Surrogate-model predictions

{"formula": "polar orthorhombic HfO2", "sg": "Pca2_1", "case": "complex formed by Mn on the Hf site and the vanadium interstitial", "xc": "ML-HSE06 hybrid DFT", "binding energy (positive if they attract) (between neutral defects) [eV]": 4.13}
{"formula": "α-quartz SiO2", "sg": "P3221", "case": "complex of a single Li atom replacing Si and one N atom in an interstitial position at nearest-neighbour separation", "xc": "ML-predicted HSE06", "binding energy with the Fermi level at the valence band's top [eV]": 2.49}
{"formula": "4H-SiC", "case": "H atom occupying a Si site paired with Sb in place of one C atom", "xc": "estimated HSE06", "remark": "shallow levels aren't counted", "location of ε(+1/0) above the valence band edge [eV]": 0.42}
{"formula": "zinc-blende GaAs", "case": "complex of P occupying one As site and P occupying one Ga site at nearest-neighbour separation", "xc": "ML-HSE06", "E_B (neutral) [eV]": 0.56}
{"formula": "Si", "sg": "Fd-3m", "case": "interstitial Ta atom in charge state +2, diamond-cubic", "xc": "ML-HSE06", "rate-limiting migration barrier [eV]": 2.21}
{"formula": "ZrO2", "sg": "P21/c", "case": "Na on interstitial sites in charge state +1, monoclinic", "xc": "ML-estimated HSE06", "migration barrier [eV]": 2.31}
{"formula": "wurtzite ZnO", "case": "nearest-neighbor pair of a Li interstitial and an extra, interstitial Li atom", "xc": "ML-estimated HSE06", "binding energy for E_F pinned at mid-gap [eV]": -0.32}
{"formula": "LiTaO3", "sg": "R3c", "case": "La migration by the interstitial mechanism, rhombohedral, charge +3", "xc": "ML-predicted HSE06", "migration barrier [eV]": 2.96}
{"formula": "zinc-blende ZnSe", "case": "interstitial Ru atom in charge state +4", "xc": "ML-estimated r2SCAN", "activation energy for migration [eV]": 1.4}
{"formula": "diamond (C)", "case": "substitutional Ge on the C sublattice paired with a vacancy on the C site", "xc": "ML-predicted HSE06", "binding energy (positive if they attract) (between neutral defects) [eV]": 6.32}
{"formula": "zircon, ZrSiO4", "case": "S on interstitial sites in the -2 charge state", "xc": "surrogate r2SCAN", "migration barrier [eV]": 0.37}
{"formula": "rock-salt MgO", "case": "B_Mg-Sn_Mg pair", "xc": "ML-HSE06", "remark": "shallow levels aren't counted", "transition level for 0/-1 relative to the VBM [eV]": 5.99}
{"formula": "BAs", "sg": "F-43m", "case": "+3 state of Mo atom at an interstitial site, zinc-blende", "xc": "estimated r2SCAN", "migration barrier [eV]": 2.67}
{"formula": "zinc-blende CdTe", "case": "one Na atom in an interstitial position and substitutional Mo on the Cd site side by side", "xc": "ML-estimated HSE06", "energy released by the reaction Mo_Cd(+1) + Na_i(+1) → Mo_Cd–Na_i(+2) [eV]": -0.23}
{"formula": "Cu2O", "sg": "Pn-3m", "case": "F_O substitutional defect directly beside the Fe-on-Cu substitution", "xc": "ML-estimated HSE06", "remark": "shallow levels aren't counted", "CBM-referenced depth of ε(0/-1) [eV]": 0.15}
{"formula": "alpha-Ge", "case": "In on Ge's site next to O on Ge's site", "xc": "surrogate HSE06", "binding energy for E_F pinned at mid-gap [eV]": 1.42}